The numbers that follow are not calculations or measurements: all are machine-learned estimates of what the specified method would give. Some random noise has been added.

[estimated HSE06] The E_bind (isolated defects minus complex) for neutral defects for the vacancy-platinum pair (V_O–Pt_Sn) in rutile SnO2 (No. 136) is 1.9 eV.
Note on In on Zn's site next to Mo on Zn's site in wurtzite ZnO (P63mc): binding energy Eb for neutral pair from neutral constituents (positive = bound) with estimated HSE06 is 0.33 eV.
Here the E_bind for neutral pair from neutral constituents (> 0 is attractive) for Cl_i–Zn_i in B3 aluminum arsenide is given by estimated HSE06 as about 1.1 eV.
Density functional theory with estimated HSE06 puts the pairing energy (positive = bound) for neutral pair from neutral constituents for an interstitial vanadium atom neighboring a nitrogen-on-fluorine substitution in fluorite CaF$_2$ at 7.4 eV.
According to estimated HSE06, the binding energy (positive if they attract) (between neutral defects) for interstitial Cr next to interstitial Hf in rutile TiO2 (P42/mnm) equals about -1.06 eV.
Evaluating the pairing energy (isolated neutral defects minus neutral pair, positive if bound) for one Zn atom in place of a host Te atom and an extra Al atom on the monolayer side by side in single-layer MoTe$_2$ with estimated HSE06 gives 1.6 eV.
